## ordered Al0.75Ga0.25P in No. 215
ML-r²SCAN results
mean linear CTE at 300 K: 3.9 ppm/K

## Li3YSe3 in No. 148
ML-r²SCAN results
elastic shear modulus: 25.6 GPa